| crystal | functional | remark | ideal work of separation (W_sep) [J/m2] |
|---|---|---|---|
| BN (110) (F-43m) deposited on Ga2AsP (100) (P-4m2) [zincblende (110)] | ML-r2SCAN+rVV10 | this method failed a lab check | 0.39 |